# Learned estimates of DFT results (not simulated directly)

MgPd$_4$Pt [C2/m] by ML-r2SCAN meta-GGA => interband imaginary permittivity ε″ at 1.5 eV 27.4
HfO(SO$_4$) [C2/c] by ML-r2SCAN meta-GGA => energy distance from the lowest conduction band to the next 0.06 eV
Y2Mn15Zn5InMo3 [I4mm] by ML-r2SCAN meta-GGA => interband imaginary permittivity ε″ at 0.5 eV 68
V4GaNi3Pt6 [I-42d] by ML-r2SCAN meta-GGA => best-axis ρλ 17.1 ×10⁻¹⁶ Ω m²
InAs$_{0.125}$P$_{0.75}$Sb$_{0.125}$/Ga$_{0.25}$In$_{0.75}$As, strained to InP (110) by ML-HSE06+SOC => estimated band gap of In$_{0.75}$Ga$_{0.25}$As 0.461 eV
CaAlPd$_8$Au$_5$ [P4/mmm] by ML-r2SCAN meta-GGA => unscreened intraband plasma energy 4.41 eV
lithium nitrate [R3̄c] by ML-r2SCAN meta-GGA => m$_e$*[001] 7.3 m0
GeSe [Pnma], 300 K by ML-r2SCAN+rVV10 => median phonon mean free path for heat conduction 20.4 nm
Ca$_3$La$_3$(FeO$_3$)$_5$ [P6$_3$mc] by ML-r2SCAN+SOC => spin-orbit-induced spin splitting in the valence band 0.01 meV
Y$_3$Si$_5$ [Pnma] by ML-r2SCAN meta-GGA => Ranganathan–Ostoja-Starzewski anisotropy index 0.166
CaAg$_3$Zn$_2$ [P4/mmm] by ML-r2SCAN meta-GGA => cell volume per atom 18.9 A^3/atom
Ir2VIn [Fm-3m] by ML-DFT (PBEsol) => net spin moment 0.066 μB/atom
Al$_2$WN$_4$ [I-42d] by ML-r2SCAN meta-GGA => effective mass of the hole polaron 2.05 m0
WGe$_2$–4H-SiC (000-1) interface by ML-r2SCAN with HSE06 band edges (remark: this method failed a lab check) => Schottky barrier Φ$_p$ 1.50 eV
La$_{14}$ZnIn [P4/mmm] by ML-r2SCAN meta-GGA => interband imaginary permittivity ε″ at 1.5 eV 35.4
CaAuSb [F-43m] by ML-r2SCAN+rVV10 => cell volume per atom 25.3 A^3/atom